Estimated by a model fitted to DFT

{"compound": "wurtzite GaN", "system": "complex of Cd in place of one Ga atom and Mo replacing a Ga atom", "method": "ML-predicted HSE06", "binding energy at E_F = mid-gap [eV]": 1.04}
{"compound": "zinc-blende InP", "space_group": "F-43m", "system": "Sn on In's site next to interstitial Cu", "method": "estimated HSE06", "binding energy (positive if they attract) (Fermi level at the valence band's top) [eV]": -0.32}